Estimates for ideal, clean interfaces

Formula & Method & Remark & Work of separation [J m⁻²] \\
\hline
hexagonal Mo2GaC (0001) on a tetragonal Ir3Si (101) substrate & ML-estimated r²SCAN+rVV10 & - & 5.89 \\
P6/mmm ThIr5(10-10) on P63/mmc Ho(10-11) & ML-estimated r²SCAN+rVV10 & - & 4.53 \\
hexagonal TiB2 (10-12) on an orthorhombic TiB (001) substrate & ML-estimated r²SCAN+rVV10 & - & 6.71 \\
cubic Li2O (111) on a rhombohedral RbTbSe2 (0001) substrate & ML-estimated r²SCAN+rVV10 & - & 0.2 \\
cubic ScPt3 (100) on a cubic ZrC (100) substrate & ML-estimated r²SCAN+rVV10 & - & 3 \\
monoclinic MoO2 (10-1) on a cubic YRh2 (110) substrate & ML-estimated r²SCAN+rVV10 & - & 2.84 \\
Sn-ended SrSnO3 (010)/Os (0001) interface & ML-estimated r²SCAN+rVV10 & this method failed a lab check: a work of adhesion's change between two substrates & 2.35 \\
WO3 (010)/Ce (111) interface & ML-estimated r²SCAN+rVV10 & this method failed a lab check: a work of adhesion's change between two substrates & 3.06 \\
cubic LaPb3 (111) on a hexagonal ThNi2 (0001) substrate & ML-estimated r²SCAN+rVV10 & - & 2.64 \\
hexagonal VB2 (10-12) on an orthorhombic LaOS (110) substrate & ML-estimated r²SCAN+rVV10 & this method failed a lab check: work of separation & 2.56 \\
Fm-3m Co2MnSi(111) on P4/nmm LaSF(001) & ML-estimated r²SCAN+rVV10 & this method failed a lab check: work of separation & 1.81 \\
orthorhombic PtSi (100) on a monoclinic LiTa3O8 (110) substrate & ML-estimated r²SCAN+rVV10 & this method failed a lab check: work of separation & 0.76 \\
orthorhombic CaAg (111) on a tetragonal MnGa (001) substrate & ML-estimated r²SCAN+rVV10 & - & 2.12 \\
trigonal SrZn2As2 (10-11) on a tetragonal AgLaOS (001) substrate & ML-estimated r²SCAN+rVV10 & - & 1.34 \\
tetragonal TlInSe2 (100) on a cubic GaAs (111)B substrate & ML-estimated r²SCAN+rVV10 & - & 0.49 \\
P63/mmc Hf(0001) on R-3m CaCN2(01-12) & ML-estimated r²SCAN+rVV10 & this method failed a lab check: work of separation & 1.38 \\